Estimated by a model fitted to DFT

Q: What does ML-estimated HSE06 give for an extra Cu atom between lattice sites and interstitial O side by side in α-quartz SiO2 in P3221 (remark: shallow levels aren't counted)?
A: The transition level above valence band (-1/-3) is 7.68 eV.

Q: What does ML-estimated HSE06 give for the Al_Zr-Si_Zr complex in monoclinic ZrO2 (remark: shallow levels aren't counted)?
A: The transition level above valence band (-1/-3) is 5.05 eV.

Q: What does ML-HSE06 give for the V_Ti defect in the first coordination shell of a single Si atom replacing O in tetragonal SrTiO3 (remark: shallow levels aren't counted)?
A: The +2/0 charge-state transition energy above the VBM is 2.06 eV.

Task: estimate the surrogate HSE06 result for a nearest-neighbor pair of a Te_N substitution and Ca substituting for Si in sinoite (Si2N2O) (remark: shallow levels aren't counted).
Answer: +1/0 ionization level above the VBM 1.94 eV

Task: estimate the estimated HSE06 result for a Cr_i interstitial beside arsenic in place of one carbon atom in 3C-SiC (remark: shallow levels aren't counted).
Answer: E(+3/+2) − E_VBM 0.56 eV

Q: What does ML-predicted HSE06 give for a complex of Ta in place of one Zn atom and a Mn_i interstitial in wurtzite ZnO in P63mc (remark: shallow levels aren't counted)?
A: The +5/+3 level relative to the VBM is 0.73 eV.

Q: What does estimated HSE06 give for the nearest-neighbour pair of substitutional Nb on the Ga site and one S atom in place of a host N atom in wurtzite GaN in P63mc (remark: shallow levels aren't counted)?
A: The transition level above valence band (+3/+2) is 1.35 eV.

Q: What does estimated HSE06 give for the C_Mg substitutional defect with a vacancy left by a missing O atom as its nearest neighbour in rock-salt MgO (remark: shallow levels aren't counted)?
A: The +4/+3 level, VBM-referenced is 2.25 eV.

Task: estimate the ML-predicted HSE06 result for the F_O-Li_Ti pair in rutile TiO2 (remark: shallow levels aren't counted).
Answer: ε(0/-2) referenced to the valence band edge 0.84 eV

Q: What does ML-predicted HSE06 give for the Te_As-H_i pair in CuAu-I ordered InGaAs2 in P-4m2 (an ordered alloy) (remark: shallow levels aren't counted)?
A: The +2/0 charge-state transition energy above the VBM is 0.54 eV.

Task: estimate the ML-HSE06 result for a vacancy left by a missing N atom adjacent to a single Ni atom replacing Al in wurtzite AlN in P63mc (remark: shallow levels aren't counted).
Answer: +2/+1 level relative to the VBM 1.31 eV

Q: What does ML-HSE06 give for C in place of one O atom next to S at an O site in polar orthorhombic HfO2 in Pca21 (remark: shallow levels aren't counted)?
A: The (0/-2) level measured from the valence band maximum is 3.74 eV.

Task: estimate the ML-predicted HSE06 result for Zn replacing an Y atom next to a V_Y vacancy in cubic Y2O3 in Ia-3 (remark: shallow levels aren't counted).
Answer: thermodynamic charge transition level (+1/0) from the valence band 0.97 eV

Q: What does ML-HSE06 give for In on Zr's site next to Sc on Hf's site in Hf0.5Zr0.5O2 in hafnia's polar orthorhombic form, with Hf and Zr in alternate (001) planes (remark: shallow levels aren't counted)?
A: The +1/0 thermodynamic level (from VBM) is 0.49 eV.

Task: estimate the estimated HSE06 result for C on O's site next to interstitial Cu in α-Al2O3 (remark: shallow levels aren't counted).
Answer: +4/+3 ionization level above the VBM 1.91 eV

Q: What does ML-HSE06 give for K replacing a Ga atom paired with an O atom occupying an As site in zinc-blende GaAs (remark: shallow levels aren't counted)?
A: The 0/-1 ionization level above the VBM is 0.3 eV.